cubic RbSrBO3 (P213), Rb on the Sr site (Rb_Sr) / ML-r2SCAN with HSE06 band edges (remark: further charges may be stable) / transition level ε(+1/0) measured from the VBM: 0.72 eV
monoclinic TePo (C2) / ML-HSE06 / ΔEf: -0.05 eV per atom